ML-r2SCAN+U predicts that ordered Tl2Si0.5Sn0.5O3 in P-1, no. 2 has a net moment of 0.000 μB per atom.
ML-r2SCAN+rVV10 with HSE06 band edges gives O on I's site in SbInTeI2 in P21/m (in the growth that favours it most) (remark: further charges may be stable) a formation energy with Fermi level at valence band top (charge +1) of 1.33 eV.